Within ML-r2SCAN, PtRhZr6 [I4/mmm] is found to have a density of 8.57 g/cm3.